# ML estimates for known or invented materials

[ML-HSE] Na2PdO3 [R32]: estimated band gap = 2.74 eV
[ML-HSE] Sr7BiNb4V4O24 [P1]: estimated band gap = 1.22 eV
[ML-HSE] Li4MnSeO6 [Cm]: estimated band gap = 2.91 eV
[ML-HSE] LiSr2CuP2 [Cm]: estimated band gap = 1.18 eV
[ML-HSE] Sr2CaAsN [Cc]: estimated band gap = 1.66 eV
[ML-HSE] Au2InAlSe4 [I-4]: estimated band gap = 0.34 eV
[an ML model of an optimally tuned hybrid with spin-orbit coupling] GaSnTaO6 [P-1]: estimated band gap = 5.03 eV
[ML-HSE] TeO2Br2 [I4_1md]: estimated band gap = 1.48 eV
[ML-HSE] Cs3Rb2Bi10Br35 [Cm]: estimated band gap = 3.23 eV
[ML-HSE] La2Y2Mn3S12 [P6_322]: estimated band gap = 0.85 eV
[ML-DD-RSH-CAM with spin-orbit coupling] Ca4Mg6Ti2NbO16 [P-1]: estimated band gap = 2.71 eV
[ML-DD-r2SCANH] Ba3IrO6 [C2/m]: estimated band gap = 2.23 eV